Rough figures, taken from calculations and perturbed at random.

Going by approximate r2SCAN meta-GGA, the unrelaxed work of separation for a Co3Mo/amorphous Al2O3 stack (remark: a learned potential made the glass) should be about 1.97 J/m2.
According to approximate r²SCAN+rVV10, the unrelaxed work of separation W_sep for ZrNCl monolayer/CoSi2(111) equals 0.11 J/m2.
Within the approximate r²SCAN+rVV10 approximation, the unrelaxed work of separation W_sep for HfSe2 monolayer/In(001) takes the value 0.1 J/m2.
[approximate r2SCAN meta-GGA] The unrelaxed work of separation for a MoZr/amorphous Al2O3 stack (remark: a learned potential made the glass) is 3.53 J/m2.
The value we adopt for the approximate r²SCAN+rVV10 unrelaxed work of separation W_sep of α-In2Se3 monolayer (tetrahedral In down)/Ag(111) is about 1.05 J/m2.
For the unrelaxed work of separation of a crystalline NiPt/amorphous HfO2 stack, interfacial oxygen 4.5 nm⁻² (remark: a learned potential made the glass), approximate r2SCAN meta-GGA yields about 2.0 J/m2.
With exchange and correlation described by approximate r²SCAN+rVV10, the unrelaxed work of separation W_sep for MoTe2 monolayer/Fe(110) is about 1.3 J/m2.
Estimated unrelaxed work of separation for a largely disordered Cd3Lu/amorphous ZrO2 stack, interfacial oxygen 4.5 nm⁻² (remark: a learned potential made the glass) (approximate r2SCAN meta-GGA): about 4.32 J/m2.
Going by approximate r²SCAN+rVV10, the unrelaxed work of separation W_sep for BiOI monolayer/Cr(110) should be 0.95 J/m2.
Property: unrelaxed work of separation; system: a Co3Sc/amorphous SiO2 stack (remark: a learned potential made the glass); approximate r2SCAN meta-GGA value: about 2.37 J/m2.
Approximate r²SCAN+rVV10 unrelaxed work of separation W_sep for monolayer TiS3 on Fe(110) (remark: the sheet didn't stay whole): about 3.25 J/m2.
The approximate r2SCAN meta-GGA number for the unrelaxed work of separation of a crystalline W3HfC4/amorphous HfO2 stack, interfacial oxygen 7 nm⁻² (remark: a learned potential made the glass) is 2.4 J/m2.
For an Ir3Cd/amorphous Al2O3 stack (remark: a learned potential made the glass), approximate r2SCAN meta-GGA gives the unrelaxed work of separation as about 0.9 J/m2.
Entry for a Ni3Al/amorphous SiO2 stack (remark: a learned potential made the glass): approximate r2SCAN meta-GGA unrelaxed work of separation = about 0.8 J/m2.
For reference, the approximate r2SCAN meta-GGA unrelaxed work of separation for a largely disordered AlZr/amorphous ZrO2 stack, interfacial oxygen 7 nm⁻² (remark: a learned potential made the glass) is 3.87 J/m2.
What does approximate r2SCAN meta-GGA give for the unrelaxed work of separation of a crystalline Nb3HfN4/amorphous ZrO2 stack, interfacial oxygen 7 nm⁻² (remark: a learned potential made the glass)? about 4.98 J/m2.
